Crystal; Functional; Remark; Predicted E_Tauc [eV]
a-Si–B–O–N (19.8 at.% Si, 19 at.% B, 47.8 at.% O and 13.5 at.% N); ML-r2SCAN with HSE06's shift; "a learned potential made the glass; this method failed a lab check"; 5.63
a-Hf16.6Ta10.4Lu5.5O67.5; ML-r2SCAN with HSE06's shift; "a learned potential made the glass; this method failed a lab check"; 4.96